Values estimated by a neural network for known or invented materials (not simulated directly).

[ML-r²SCAN+U shifted to the HSE06 gap] Ag₂ZnMnF₈ (C2/m): birefringence Δn at 589 nm = 0.5
[ML-r²SCAN+U shifted to the HSE06 gap] SrW(PO₄)₂ (C2/m): birefringence Δn at 589 nm = 0.08
[ML-r²SCAN shifted to the HSE06 gap with spin–orbit coupling] NdZn₃Cd₃Sb₃Te₁₂ (P3m1): birefringence Δn at 589 nm = 0.3
[ML-r²SCAN+U+rVV10 shifted to the HSE06 gap] Rb₂Cu₂MnBr₆ (C2/m): birefringence Δn at 589 nm = 0.11
[ML-r²SCAN shifted to the HSE06 gap] ZnSc2(SO3)4 (P21): birefringence Δn at 589 nm = 0.07
[ML-r²SCAN+U+rVV10 shifted to the HSE06 gap] Ga2TiBr8 (Amm2): birefringence Δn at 589 nm = 0.10
[ML-r²SCAN shifted to the HSE06 gap] Rb₂Na₅B₇H₂₈ (R3): birefringence Δn at 589 nm = 0.003
[ML-r²SCAN+rVV10 shifted to the HSE06 gap] Ba₂AmCl₇ (P2₁/c): birefringence Δn at 589 nm = 0.03
[ML-r²SCAN+rVV10 shifted to the HSE06 gap] C12H20F6O2 (Cmc21): birefringence Δn at 589 nm = 0.03
[ML-r²SCAN shifted to the HSE06 gap] Ag₂TiF₆ (C2/c): birefringence Δn at 589 nm = 0.08
[ML-r²SCAN shifted to the HSE06 gap] RuP4 (Pbca): birefringence Δn at 589 nm = 0.3
[ML-r²SCAN+rVV10 shifted to the HSE06 gap] La₆MnBr₁₀ (P1̄): birefringence Δn at 589 nm = 0.3
[ML-r²SCAN shifted to the HSE06 gap] Cu₂C₅NH₄OI (Pc): birefringence Δn at 589 nm = 0.4
[ML-r²SCAN+U shifted to the HSE06 gap] L-LiTa₃O₈: birefringence Δn at 589 nm = 0.08
[ML-r²SCAN shifted to the HSE06 gap] AgZnAlO₃ (C2/m): birefringence Δn at 589 nm = 0.08
[ML-r²SCAN shifted to the HSE06 gap] IrAs₃O₉ (Cc): birefringence Δn at 589 nm = 0.08
[ML-r²SCAN shifted to the HSE06 gap] MgZrN2 (R-3m): birefringence Δn at 589 nm = 0.3
[ML-r²SCAN shifted to the HSE06 gap] Ba₂CeO₄ (Pbam): birefringence Δn at 589 nm = 0.08
[ML-r²SCAN shifted to the HSE06 gap] RbLi₂Ag₄RhF₁₀ (P4̄2m): birefringence Δn at 589 nm = 0.017
[ML-r²SCAN+rVV10 shifted to the HSE06 gap] HgI₂ (Ibam): birefringence Δn at 589 nm = 0.4
[ML-r²SCAN shifted to the HSE06 gap] Sc₂NiPtBi₂ (Pm): birefringence Δn at 589 nm = 0.12
[ML-r²SCAN shifted to the HSE06 gap] RbCeF₅ (P2₁/c): birefringence Δn at 589 nm = 0.07
[ML-r²SCAN+rVV10 shifted to the HSE06 gap] Cs2BeTe2 (Ibam): birefringence Δn at 589 nm = 0.12
[ML-r²SCAN shifted to the HSE06 gap] Ca₃Sc₂O₅F₂ (I4/mmm): birefringence Δn at 589 nm = 0.021
[ML-r²SCAN shifted to the HSE06 gap] Li₂Na₂PuS₄ (C2/m): birefringence Δn at 589 nm = 0.4
[ML-r²SCAN+rVV10 shifted to the HSE06 gap] Ge₄H₄Br₂O₂ (Pbca): birefringence Δn at 589 nm = 0.13
[ML-r²SCAN+rVV10 shifted to the HSE06 gap] MoO₂Cl₂ (Cc): birefringence Δn at 589 nm = 0.3
[ML-r²SCAN+rVV10 shifted to the HSE06 gap] NaTbSe₂ (R3̄m): birefringence Δn at 589 nm = 0.18
[ML-r²SCAN+rVV10 shifted to the HSE06 gap] C₁₃H₂₁GaO₄ (P1): birefringence Δn at 589 nm = 0.10
[ML-r²SCAN+rVV10 shifted to the HSE06 gap] CON₂S₂ (P2₁2₁2₁): birefringence Δn at 589 nm = 0.4
[ML-r²SCAN+rVV10 shifted to the HSE06 gap] K₈O₃F₂ (Cmme): birefringence Δn at 589 nm = 0.021
[ML-r²SCAN shifted to the HSE06 gap] Cs₂KPdF₆ (I4/mmm): birefringence Δn at 589 nm = 0.03